Rough figures, taken from calculations and perturbed at random.

Estimated partition energy in Al0.25Ga0.75As relative to GaAs for Zn in place of Al or Ga at the interface of Al0.25Ga0.75As on GaAs(001) (1.56×10¹⁴ per cm²) (approximate hybrid DFT (HSE06)): 0.09 eV.
Our approximate DFT (r2SCAN) estimate of the partition energy in Al0.25Ga0.75As relative to GaAs for substitutional Ge on the Al or Ga site at the Al0.25Ga0.75As/GaAs(001) heterointerface (1.56×10¹⁴ per cm²) is about -0.17 eV.
As for Sn in place of Ge or Si at the interface of Ge on Si(001) (1.69×10¹⁴ per cm²), the transfer energy from bulk Si to bulk Ge with approximate DFT (r2SCAN) comes out at about -0.14 eV.
For reference, the approximate DFT (r2SCAN) ΔE for impurity transfer (bulk Si → bulk Si0.75Ge0.25) for Cu_i at the Si0.75Ge0.25/Si(110) heterointerface (1.19×10¹⁴ per cm²) (remark: the alloy is an ordered stand-in) is about 0.18 eV.
Property: partition energy in Al0.25Ga0.75N relative to GaN; system: Mg in place of Al or Ga at the interface of Al0.25Ga0.75N on GaN(0001) (2.85×10¹⁴ per cm²); approximate DFT (r2SCAN) value: about 0.04 eV.
At the approximate hybrid DFT (HSE06) level, the partition energy in In0.25Ga0.75N relative to GaN for interfacial N-site Sb in the In0.25Ga0.75N/GaN(0001) heterostructure (2.85×10¹⁴ per cm²) is about -0.5 eV.
For substitutional Sn on the Ga or In site at the In0.25Ga0.75As/GaAs(001) heterointerface (1.56×10¹⁴ per cm²), the partition energy in In0.25Ga0.75As relative to GaAs at the approximate DFT (r2SCAN) level of theory is about 0.00 eV.
Entry for Te_Ge or Te_Si at the interface between Si and the Si0.75Ge0.25(001) substrate (1.66×10¹⁴ per cm²) (remark: the alloy is an ordered stand-in): approximate DFT (r2SCAN) energy of transfer from bulk Si0.75Ge0.25 to bulk silicon = -0.17 eV.
For the partition energy in In0.5Al0.5As relative to In0.5Ga0.5As of interstitial H at the In0.5Al0.5As/In0.5Ga0.5As(001) interface (1.44×10¹⁴ per cm²), approximate DFT (r2SCAN) yields about 0.2 eV.
Using approximate DFT (r2SCAN), we find that the partition energy in In0.5Al0.5As relative to In0.5Ga0.5As for magnesium incorporated on aluminum, gallium or indium sites at the interface between In0.5Al0.5As and the In0.5Ga0.5As(001) substrate (1.44×10¹⁴ per cm²) is 0.1 eV.
For Ga_Ge or Ga_Si at the interface between Si and the Si0.75Ge0.25(001) substrate (1.66×10¹⁴ per cm²) (remark: the alloy is an ordered stand-in), the energy of transfer from bulk Si0.75Ge0.25 to bulk silicon expected from approximate DFT (r2SCAN) is about 0.15 eV.
Based on approximate DFT (r2SCAN), the ΔE for impurity transfer (bulk Si → bulk Si0.5Ge0.5) for Al in place of Ge or Si at the interface of Si0.5Ge0.5 on Si(111) (1.95×10¹⁴ per cm²) (remark: the alloy is an ordered stand-in) is estimated at -0.4 eV.
With the approximate DFT (r2SCAN) functional, the transfer energy from bulk Si to bulk Ge for S in place of Ge or Si at the interface of Ge on Si(001) (1.69×10¹⁴ per cm²) works out to about 0.18 eV.
For substitutional Mg on Ge or Si sites at the Si0.75Ge0.25/Si(110) interface (1.19×10¹⁴ per cm²) (remark: another sort of site lies lower; the alloy is an ordered stand-in), the approximate DFT (r2SCAN) ΔE for impurity transfer (bulk Si → bulk Si0.75Ge0.25) is about -0.3 eV.
The transfer energy from bulk Si to bulk Ge for Na in an interfacial interstitial site of the Ge-on-Si(110) heterostructure (1.59×10¹⁴ per cm²), according to approximate hybrid DFT (HSE06), is about -0.3 eV.
Question: For H as an interstitial at the interface of Si0.5Ge0.5 on Si(110) (1.19×10¹⁴ per cm²) (remark: the alloy is an ordered stand-in), what is the ΔE for impurity transfer (bulk Si → bulk Si0.5Ge0.5) in approximate hybrid DFT (HSE06)? Answer: about -0.04 eV.
Going by approximate hybrid DFT (HSE06), the transfer energy from bulk Si to bulk Ge for the Ge/Si(111) heterostructure with an interfacial Ge or Si atom replaced by C (1.95×10¹⁴ per cm²) should be about 0.2 eV.
